Calculated results with some random noise added

Q: What does approximate HSE06 give for P on the Si sublattice next to substitutional Zn on the Si site in c-Si?
A: The energy lowering upon pairing, P_Si(+1) + Zn_Si(-1) → P_Si–Zn_Si(0) is 0.91 eV.

Q: What does approximate HSE06 give for the 1NN complex of Si on the B sublattice with the N-on-B substitution in h-BN (remark: the host may rearrange around N_B–Si_B(0))?
A: The fixed-charge binding energy (q = 0) is 1.02 eV.

Q: What does approximate HSE06 give for the V_O defect next to H at an interstitial site in ZrSiO4 (I41/amd)?
A: The binding energy for all-neutral constituents is 2.37 eV.

Task: estimate the approximate HSE06 result for a complex of germanium replacing a carbon atom and a phosphorus atom occupying a carbon site in C (Fd-3m).
Answer: energy gain upon Ge_C(0) + P_C(0) → Ge_C–P_C(0) -1.88 eV

Task: estimate the approximate HSE06 result for a complex of one N atom in place of a host Se atom and the Mo-on-W substitution at nearest-neighbour separation in 2H-WSe2 (P63/mmc).
Answer: E_B (neutral) 0.23 eV

Task: estimate the approximate HSE06 result for the V_Zr defect paired with Ta occupying one Zr site at nearest-neighbour distance in monoclinic ZrO2 (remark: v_Zr can rearrange into a lower defect).
Answer: binding energy when E_F lies at mid-gap 1.19 eV

Task: estimate the approximate HSE06 result for substitutional Be on the Si sublattice next to a Ga_Si substitution in 4H-SiC.
Answer: binding energy evaluated at the valence band's top 0.06 eV

Q: What does approximate HSE06 give for a complex of substitutional C on the Si sublattice and O substituting for N in β-Si3N4 (remark: the host may rearrange around O_N(-1))?
A: The binding energy for C_Si(-1) + O_N(-1) → C_Si–O_N(-2) is 2.38 eV.

Q: What does approximate HSE06 give for the 1NN complex of a single P vacancy with substitutional S on the P site in zinc-blende GaP (F-43m) (remark: S_P–v_P(-2) can rearrange into a lower defect; S_P–v_P can rearrange into a lower defect; v_P(-3) can rearrange into a lower defect; v_P can rearrange into a lower defect; a lower state of v_P(-3) may be missing)?
A: The binding energy of the pair in charge state -2 is 0.89 eV.

Q: What does approximate HSE06 give for a nearest-neighbor pair of a H_i interstitial and carbon on the germanium site in Ge-I?
A: The binding energy of the pair in charge state 0 is 1.71 eV.

Q: What does approximate HSE06 give for the F_O-F_O pair in HfSiO4 (I41/amd)?
A: The reaction energy gain for F_O(+1) + F_O(+1) → F_O–F_O(+2) is -0.08 eV.

Task: estimate the approximate HSE06 result for a complex of a Ge atom occupying a Si site and Mg in place of one Si atom in α-quartz SiO2.
Answer: energy lowering upon pairing, Ge_Si(0) + Mg_Si(-1) → Ge_Si–Mg_Si(-1) 0.23 eV